Output of a DFT surrogate (not simulated directly)

CrSiLi₆·4H₂O (P2₁/c, no. 14) was studied in ML-r2SCAN+U+rVV10 and HSE06, where its low-frequency dielectric constant equals 6.24.
Within ML-r2SCAN+U and HSE06, Nd₂MnZrO₆ (R3, no. 146) is found to have a low-frequency dielectric constant of 22.5.
Within ML-DFT-r2SCAN, Ba(ClO4)2 (Fddd) is found to have a low-frequency dielectric constant of 7.0.
Within ML-r2SCAN and r2SCAN+rVV10, InSiSe₃ (P3̄1m, no. 162) is found to have a low-frequency dielectric constant of 12.5.
NaLi₃Be₂F₈ (Ima2, no. 46) was studied in ML-DFT-r2SCAN, where its low-frequency dielectric constant equals 6.38.
Within ML-DFT-HSE06, SrTm₂O₄ (Cmcm, no. 63) is found to have a low-frequency dielectric constant of 17.5.
nickel metasilicate (NiSiO₃) (C2/c, no. 15) was studied in ML-DFT-r2SCAN, where its low-frequency dielectric constant equals 7.4.
Within ML-DFT-r2SCAN, LaGaWO6 (P2/c) is found to have a low-frequency dielectric constant of 24.3.
AgHg₂InS₄ (Pmn2₁, no. 31) was studied in ML-r2SCAN and HSE06, where its low-frequency dielectric constant equals 13.7.
BaHo₂S₄ (I4₁/amd, no. 141) was studied in ML-DFT-HSE06, where its low-frequency dielectric constant equals 13.5.
Within ML-DFT-r2SCAN, ZrCrAgSe₃S (C2/c, no. 15) is found to have a low-frequency dielectric constant of 26.5.
beryllium arsenide (Be₃As₂) (P3̄m1, no. 164) was studied in ML-r2SCAN and r2SCAN+rVV10, where its low-frequency dielectric constant equals 20.1.
Within ML-DFT-r2SCAN, sodium orthotitanate (Na₄TiO₄) (P1̄, no. 2) is found to have a low-frequency dielectric constant of 6.32.
Cd₂MnWO₆ (P1̄, no. 2) was studied in ML-r2SCAN+U and HSE06, where its low-frequency dielectric constant equals 25.7.
Within ML-r2SCAN and HSE06, SrLaCuO2(BO3) (P4bm) is found to have a low-frequency dielectric constant of 15.0.
Within ML-r2SCAN and r2SCAN+rVV10, AgPb4O4Br (P4/n) is found to have a low-frequency dielectric constant of 12.5.
Within ML-r2SCAN and r2SCAN+rVV10, Sr₁₂Tl₂Ge₃Se₁₇ (P4₁2₁2, no. 92) is found to have a low-frequency dielectric constant of 17.1.
Ca2Ga4Sb3Ir3Se20 (P1) was studied in ML-r2SCAN and r2SCAN+rVV10, where its low-frequency dielectric constant equals 19.0.
Within ML-r2SCAN+rVV10 and PBEsol+U, FrRb₃Nb₂S₁₁ (C2/c, no. 15) is found to have a low-frequency dielectric constant of 7.9.
Within ML-r2SCAN+U and HSE06, BaCoUO₆ (C2, no. 5) is found to have a low-frequency dielectric constant of 13.9.
Within ML-DFT-r2SCAN, Mg₄OF₆ (P4₂/nmc, no. 137) is found to have a low-frequency dielectric constant of 6.21.
cuprous phosphate (Cu₃PO₄) (P3̄m1, no. 164) was studied in ML-r2SCAN+U and HSE06, where its low-frequency dielectric constant equals 10.7.
Hf₂O₂SeS (P2₁, no. 4) was studied in ML-DFT-r2SCAN, where its low-frequency dielectric constant equals 17.0.
CuRhSiS₄ (Imma, no. 74) was studied in ML-DFT-r2SCAN, where its low-frequency dielectric constant equals 13.6.